| Compound | Space group | System | Theory | Remark | Result |
|---|---|---|---|---|---|
| Ba8Ni3Pt7Se25 | Pm | - | ML-DD-RSH-CAM with spin-orbit coupling | - | estimated band gap 1.19 eV |
| HfMg2Zr2FeSb3 | P1 | - | ML-r²SCAN+rVV10 | - | energy of formation -0.49 eV per atom |
| amorphous SiO2/HfO2 interface modified by an oxide layer of 75 at.% Ta and 25 at.% V on a cation basis | - | - | ML-DFT-r2SCAN | a learned potential made the glass; this method failed a lab check; the HfO2 is largely crystalline | threshold shift -0.285 V |
| LaRh(BO3)2 | R-3 | - | ML-r²SCAN+U, with HSE06's ε∞ | - | static permittivity 12.1 |
| CaMg6Zn3 | P63mc | (10-10) surface | ML-DFT-r2SCAN | - | work function 3.44 eV |
| CsRb5Mg3I2Br10 | P-1 | - | ML-r²SCAN+rVV10 | - | energy of formation -1.84 eV per atom |
| SrMgSiO4 | Pnma | (001) surface, from the bulk band edges | ML-DFT-r2SCAN | - | ionization potential 5.98 eV |
| Cu2ZnHfS4 | I-42m | temperature: 300 | ML-DFT-r2SCAN | - | mean lattice thermal conductivity with one isotope of each element at 300 K by the Boltzmann equation in r2SCAN 3.9 W/(m K) |
| K2NaCoF6 | I4/mmm | - | ML-r²SCAN+U and HSE06 | - | static permittivity 7.0 |
| Ca3Sc2ZrAs6 | C2/m | - | ML-DFT-r2SCAN | - | shear modulus 36.6 GPa |
| a-Si0.5Li0.24Al0.15Sr0.11O1.46 | - | - | ML-r²SCAN+rVV10 | a learned potential made the glass | formation energy -3.00 eV/atom |
| amorphous Al42In32Sn26 oxide | - | - | ML-r²SCAN+rVV10 | a learned potential made the glass | density 5.47 g/cm³ |
| HfO2–Bi3Pd interface | - | - | ML-DFT-r2SCAN | a learned potential made the glass | unrelaxed work of separation 0.17 J/m² |
| ScAs3Se6 | P-6 | (10-10) surface, from the bulk band edges | ML-r²SCAN+rVV10 | - | ionization potential 5.45 eV |
| monolayer MoTe2 on NiAl(110) | - | - | ML-r²SCAN+rVV10 with HSE06 band edges | this method failed a lab check | electron barrier 0.54 eV |
| monolayer MoSi2N4 on TaN(100) | - | - | ML-r²SCAN+rVV10 | - | unrelaxed work of separation 0.85 J/m² |